Machine-learning estimates, not calculations

{"formula": "film of CoSi(100) on V3Sb(100)", "xc": "ML-predicted r2SCAN+rVV10", "interfacial work of separation [J/m^2]": 3.67}
{"formula": "Fd-3m LuRh2(111) on R-3c NaNO3(0001)", "xc": "ML-predicted r2SCAN+rVV10", "remark": "this method failed a lab check: work of separation", "interfacial work of separation [J/m^2]": 2.29}